- intermetallic TiCoBi (F-43m): ML-r2SCAN hole effective mass mh* 1.24 m_e